These calculated values have been blurred a little, so none is exact

approximate HSE predicts that Ga on Si's site next to Si on C's site in 4H-SiC (P63mc) (remark: Ga_Si–Si_C(+1) can rearrange into a lower defect; Ga_Si–Si_C can rearrange into a lower defect) has a binding energy (positive if they attract) (Ga_Si(0) + Si_C(+1) → Ga_Si–Si_C(+1)) of 1.76 eV.
approximate HSE gives the manganese-lithium pair (Mn_Ga–Li_i) in wurtzite GaN (P63mc) a binding energy (positive if they attract) (Fermi level at the valence band's top) of -0.55 eV.
approximate HSE gives the oxygen-tantalum pair (O_Se–Ta_W) in 2H-WSe2 a binding energy (positive if they attract) (between neutral defects) of 0 eV.
approximate HSE gives In on Ge's site next to interstitial Li in diamond-cubic Ge (Fd-3m) a binding energy (positive if they attract) (Fermi level at mid-gap) of 0.04 eV.